These calculated values have been blurred a little, so none is exact

monoclinic ZrO2 [P21/c], V_Zr defect next to Ta occupying one Zr site by approximate HSE06 (remark: the host may rearrange around Ta_Zr–v_Zr(+1); the host may rearrange around v_Zr(0); v_Zr can rearrange into a lower defect) => binding energy for Ta_Zr(+1) + v_Zr(0) → Ta_Zr–v_Zr(+1) 0.27 eV
α-Al2O3 [R-3c], Zr substituting for Al beside substitutional C on the O sublattice by approximate HSE06 (remark: C_O–Zr_Al(-2) is lower with its parts further apart; C_O–Zr_Al(-2) has rearranged away from the named sites; the host may rearrange around C_O–Zr_Al(-2)) => association energy for C_O(-2) + Zr_Al(0) → C_O–Zr_Al(-2) 0.42 eV
HfZrO4 [Pc], substitutional Sc on the Hf sublattice paired with Sc at a Hf site, an ordered alloy by approximate HSE06 (remark: the host may rearrange around Sc_Hf–Sc_Hf(+1); the host may rearrange around Sc_Hf(+1)) => complex binding energy, Sc_Hf(0) + Sc_Hf(+1) → Sc_Hf–Sc_Hf(+1) 1.07 eV
α-quartz SiO2, complex of a Ge atom occupying a Si site and Mg in place of one Si atom by approximate HSE06 (remark: the host may rearrange around Ge_Si–Mg_Si(+2); the host may rearrange around Mg_Si(+1); a lower state of Mg_Si(+1) may be missing) => binding energy (Fermi level at the valence band's top) 0.85 eV
wurtzite ZnO [P63mc], nearest-neighbour pair of F occupying one O site and a single N atom replacing O by approximate HSE06 (remark: F_O–N_O(+5) has rearranged away from the named sites; F_O–N_O(+5) may not be converged; the host may rearrange around N_O(+3)) => binding energy of the +5 complex -1.17 eV
zircon-type HfSiO4, Ti on Hf's site next to interstitial H by approximate HSE06 => complex binding energy for total charge 0 0.75 eV
wurtzite GaN, nearest-neighbour configuration of one Mg atom in place of a host Ga atom and a vacant Ga site by approximate HSE06 (remark: Mg_Ga–v_Ga can rearrange into a lower defect) => complex binding energy, Mg_Ga(-1) + v_Ga(-2) → Mg_Ga–v_Ga(-3) -0.69 eV
romarchite (SnO), indium replacing a tin atom next to a N_O substitution by approximate HSE06 => binding energy of the pair in charge state -1 -0.1 eV
wurtzite AlN, complex of Hf substituting for Al and Hf substituting for Al by approximate HSE06 => binding energy (positive if they attract) (Hf_Al(-1) + Hf_Al(0) → Hf_Al–Hf_Al(-1)) 1.77 eV
zinc-blende ZnS [F-43m], 1NN complex of Cl substituting for S with Na substituting for Zn by approximate HSE06 => binding energy (Fermi level at mid-gap) 0.93 eV
polar orthorhombic HfO2, La-on-Hf substitution with the F_O substitutional defect as its nearest neighbour by approximate HSE06 => binding energy with the Fermi level at the conduction band's bottom 0.24 eV
β-Si3N4 [P63/m], Hf on Si's site next to a vacancy of Si by approximate HSE06 (remark: Hf_Si–v_Si(0) can rearrange into a lower defect; the host may rearrange around Hf_Si–v_Si(0); Hf_Si–v_Si can rearrange into a lower defect; v_Si can rearrange into a lower defect) => binding energy associated with Hf_Si(0) + v_Si(0) → Hf_Si–v_Si(0) 2.27 eV
silicon, complex of Ga in place of one Si atom and a H interstitial by approximate HSE06 => binding energy (Fermi level at mid-gap) 0.95 eV
rutile SnO2, F at a site normally held by O next to a vacant Sn site by approximate HSE06 (remark: F_O–v_Sn can rearrange into a lower defect; v_Sn can rearrange into a lower defect) => energy lowering upon pairing, F_O(+1) + v_Sn(-3) → F_O–v_Sn(-2) 2.49 eV
zinc-blende GaAs, S_As-Zn_Ga complex by approximate HSE06 => complex binding energy, S_As(+1) + Zn_Ga(-1) → S_As–Zn_Ga(0) 0.56 eV
InGaZnO4 [P2/m], Sn occupying one In site and one Zn atom in place of a host Ga atom side by side, an ordered alloy by approximate HSE06 => equilibrium binding energy at the conduction band's bottom 0.35 eV
zinc-blende GaSb, Te at a site normally held by Sb immediately neighbouring a vacancy on the Sb sublattice by approximate HSE06 (remark: Te_Sb–v_Sb(0) can rearrange into a lower defect; the host may rearrange around Te_Sb–v_Sb(0); Te_Sb–v_Sb can rearrange into a lower defect; v_Sb(-1) can rearrange into a lower defect; v_Sb can rearrange into a lower defect) => binding energy for Te_Sb(+1) + v_Sb(-1) → Te_Sb–v_Sb(0) 0.84 eV
bixbyite In2O3, Zr on the In site beside Al on the In site by approximate HSE06 => binding energy, neutral complex from neutral partners 0.23 eV
3C-SiC, Al occupying one Si site directly beside a single P atom replacing Si by approximate HSE06 => fixed-charge binding energy for Al_Si(-1) + P_Si(+1) → Al_Si–P_Si(0) 0.38 eV
B1 MgO, sodium substituting for magnesium beside a Li_Mg substitution by approximate HSE06 => energy lowering upon pairing, Li_Mg(0) + Na_Mg(-1) → Li_Mg–Na_Mg(-1) 0.41 eV
cuprite Cu2O, Na on Cu's site next to a vacancy of O by approximate HSE06 => equilibrium binding energy at the valence band's top -0.21 eV
C [Fd-3m], Al on C's site next to Ge on C's site by approximate HSE06 => binding energy (positive if they attract) (between neutral defects) -0.84 eV
fluorite CaF2, complex of a vacant Ca site and a vacant F site at nearest-neighbour separation by approximate HSE06 (remark: the host may rearrange around v_Ca–v_F(+1); the host may rearrange around v_Ca(0)) => energy gain upon v_Ca(0) + v_F(+1) → v_Ca–v_F(+1) 0.99 eV
zircon-type ZrSiO4, La occupying one Zr site adjacent to the V_O defect by approximate HSE06 => binding energy (positive if they attract) (La_Zr(-1) + v_O(+2) → La_Zr–v_O(+1)) 1.37 eV